MnSr2F7 [P21/c]; ML-r²SCAN+U; distance to the next conduction band of its spin 0.00 eV
Sn6V6Y [P6/mmm]; ML-r²SCAN; interband ε2 (1.25 eV) 29.1